# Machine-learning estimates for materials that may not exist

We ran ML-r2SCAN meta-GGA on cobalt-niobium-iron-tantalum glass (55 at.% Co, 26 at.% Nb, 12 at.% Fe and 7 at.% Ta) (remark: a learned potential made the glass; the modulus is about 15% above a fully relaxed glass's) and found that its Young's modulus is 152 GPa.
We ran ML-r2SCAN meta-GGA on cobalt-silicon glass (76 at.% Co and 24 at.% Si) (remark: a learned potential made the glass; the modulus is about 15% above a fully relaxed glass's) and found that its Young's modulus is 175 GPa.
We ran ML-r2SCAN+rVV10 on amorphous silver-germanium-sulfur (9 at.% Ag, 64 at.% Ge and 27 at.% S) (remark: a learned potential made the glass) and found that its Young's modulus is 62 GPa.
When amorphous Nb-doped SiO₂ (13 cation % Nb) is calculated with ML-r2SCAN+rVV10 (remark: a learned potential made the glass), the Young's modulus is 62 GPa.
We ran ML-r2SCAN meta-GGA on amorphous W65Zr21Si14 (remark: a learned potential made the glass; the modulus is about 15% above a fully relaxed glass's) and found that its Young's modulus is 179 GPa.
We ran ML-r2SCAN+rVV10 on amorphous silver-arsenic-sulfur (12 at.% Ag, 45 at.% As and 43 at.% S) (remark: a learned potential made the glass) and found that its Young's modulus is 26.9 GPa.
We ran ML-r2SCAN+rVV10 on amorphous Al₂₄.₂Sr₁₉.₈O₅₆ (remark: a learned potential made the glass) and found that its Young's modulus is 79 GPa.
We ran ML-r2SCAN+rVV10 on amorphous Zr₁₇.₆Hf₁₂Y₁₀.₄O₃₀N₃₀ (remark: a learned potential made the glass) and found that its Young's modulus is 138 GPa.
When amorphous Zr54Sc24Hf16Si6 oxide is calculated with ML-r2SCAN+rVV10 (remark: a learned potential made the glass), the Young's modulus is 137 GPa.
We ran ML-r2SCAN+rVV10 on amorphous Ti46Ta44Si10 oxide (remark: a learned potential made the glass) and found that its Young's modulus is 96 GPa.
When amorphous Si₃₂.₆Sr₄O₅₁.₃N₁₂ is calculated with ML-r2SCAN+rVV10 (remark: a learned potential made the glass), the Young's modulus is 87 GPa.
We ran ML-r2SCAN+rVV10 on amorphous Al45Sr41Si14 oxide (remark: a learned potential made the glass) and found that its Young's modulus is 76 GPa.